Estimates, from a fitted model

For each compound: ML-estimated melting point [K]; ML-estimated Debye temperature [kelvin]; ML-estimated thermal conductivity [W/(cm K)]
Nb3B2Te5 = 1549 225 0.065
LaCl$_5$ = 561 180 0.009
SnGa2 = 399 221 0.42
Nb3Pd = 1843 315 0.11
Gd$_{2.99}$Nd$_{0.01}$Ga$_5$O$_{12}$ (Ia$\bar{3}$d, no. 230) = 2051 513 0.064
KSi$_4$NO$_7$ = 1533 558 0.027
Dy$_2$Tc$_2$O$_7$ = 2125 472 0.033
Ag$_4$Te$_4$Ge = 811 135 0.0029
PRh3 = 1676 336 0.16
SmOI = 1731 202 0.028
Ce$_3$In$_5$ = 1523 197 0.046
Ce3SnS8 = 1658 269 0.012
Mn$_7$N$_2$O$_{10}$ = 1327 400 0.029
Al3Ru = 1644 485 0.10
G-phase MnAl$_{12}$ = 1049 502 0.32
K$_2$BeSi$_2$O$_6$ = 1443 535 0.026
TiSeF2 = 1054 284 0.033
Rb$_8$Nb$_6$O$_{19}$ = 1235 257 0.014
I$_6$K$_2$Se (Fm$\bar{3}$m, no. 225) = 678 114 0.0050
HoCr$_4$In$_8$ = 1228 255 0.056
CeIr = 1800 155 0.13
P-1 Li2GeSe3 = 874 226 0.022
KTl$_3$Bi$_4$ = 599 104 0.11
Ag$_2$IrF$_6$ (P$\bar{3}$m1, no. 164) = 739 184 0.012
Gd$_8$O$_3$ = 1872 236 0.022
Ce4Co3Pd3Zn16 = 1208 276 0.23
SI = 350 117 0.014
Sr$_{11}$As$_{10}$ = 1623 250 0.019
K0.2Cs0.8Cl = 888 168 0.0069
NaGdBr$_4$ = 868 150 0.0077
NbGa (Fm$\bar{3}$m, no. 225) = 1890 373 0.24
HgS2 = 818 187 0.015